Surrogate-model predictions

ML-HSE06 predicts that As on O's site next to interstitial F in β-Ga2O3 in C2/m has an association energy ((As$_\text{O}$-F$_\text{i}$)$^{2-}$ formed from As$_\text{O}^{1-}$ + F$_\text{i}^{1-}$, energy cost of separating the pair) of -0.02 eV.
surrogate HSE06 gives Mn$_\text{i}$–F$_\text{i}$ in alpha-Al$_2$O$_3$ in #167 an association energy (neutral pair from neutral constituents, energy cost of separating the pair) of 4.48 eV.